compound	symmetry	case	method	remark	result
MoSbO5	P21/c	-	ML-r2SCAN+rVV10	-	ΔHf -1.82 eV/atom
Ga4GeO8	C2/m	interstitial O	ML-HSE	further charges may be stable	charge-state transition level (0/+) referenced to the VBM 1.56 eV
amorphous Sb23Ge13S64	-	-	ML-r²SCAN	a learned potential made the glass	ε(0) 12.1
C6H14Bi2Br8N2O4S2	P21	-	ML-r2SCAN+rVV10	-	me* 4.1 m_0
ordered Hg0.5Mg0.5Se	No. 115	H at an interstitial site	an ML model of the study of a defect (r2SCAN+rVV10, against HSE06's band edges)	further charges may be stable	defect formation energy at mid-gap under the most favorable growth conditions 1.03 eV
melt-quenched amorphous SiAlON (23.2 at.% Si, 19.8 at.% Al, 18.8 at.% O and 38.2 at.% N)	-	-	ML-r2SCAN+rVV10	a learned potential made the glass	E_form -1.77 eV/atom
AgMg2AlTe4	I-42m	Si on Al's site	an ML model of the study of a defect (r2SCAN+rVV10, against HSE06's band edges)	further charges may be stable	defect formation energy at mid-gap under the most favorable growth conditions 0.89 eV
SrCaSc4Si2C2	P4/mmm	-	ML-r²SCAN	-	incompressibility 80 GPa
Fe3Sn/ZrO2	-	-	ML-r²SCAN	a learned potential made the glass; this method failed a lab check	effective work function (EWF) 4.41 eV
Be3Si2O7	No. 14	(10-1) surface	ML-r2SCAN+rVV10	-	valence band maximum below the vacuum level 7.73 eV
film of Be0.7Zr0.3O1.3 on 4H-SiC	-	-	ML-r2SCAN with hybrid band edges	a learned potential made the glass; this method failed a lab check	electron tunneling barrier 1.09 eV
LaFeO3 (lanthanum ferrite)	No. 62	(112) surface	ML-r2SCAN+U	-	valence band maximum below the vacuum level 5.67 eV